Machine-learning estimates, not calculations

compound & case & method & migration barrier [eV] \\
\hline
monoclinic HfO2 & diffusion of interstitial ruthenium, singly positive & ML-estimated HSE06 & 3.19 \\